Ca3FeB2O6 [P-1] was studied in ML-r2SCAN+U, where its m_h* equals 16.3 m0.